Estimates, from a fitted model

Columns: ML-estimated volume per atom [Å³]; ML-estimated Debye temperature Θ_D [K]; ML-estimated thermal conductivity [W/m·K]
potassium germanium iodide = 40 130 0.464
Yb9Pd4As9 (Pbam) = 21 210 2.28
Ca₃YbBi₃O₉ = 15.7 310 1.94
In₅Co₂O₁₂ = 11.5 430 4.33
Ga6H2BBrCl2 = 19.9 220 1.41
Cs₂HfO₃ = 21 220 1.23
CeGe2Rh2 (I4/mmm) = 17.9 300 14.3
GaFeBO₄ = 9.6 580 4.01
RbGaTe₂O₈ = 14.7 340 3.42
Ca₄As₇Pd₈ = 18.5 270 33.0
S₄N₃ = 18.6 200 3.38
Gd₆ReO₁₂ = 13.9 380 2.07
NaSc(SO₄)₂ = 12.9 440 3.11
NaCr₃Te₅ = 25 190 1.48
Gd₀.₉₅Sm₀.₀₅S₁.₀₀₇O₀.₀₁₅ = 22 270 13.3
BaEuGe₄O₁₀ = 14.4 360 1.89
Rb₀.₄K₀.₆CdF₃ = 16.5 310 2.27
YbCuPb = 23 190 9.7
ClGa6H5 = 16.8 250 2.97
Na₂HoVWO₈ = 13.8 350 1.67
Rb3Sc2Cl9 = 28 210 1.08
Na₂CuSi₂H₆O₉ = 10.1 460 2.48
Rb2Na2Gd4Ta2O13 (C2/c) = 15.1 350 1.61
BaCr(SiS₃)₃ = 23 280 1.03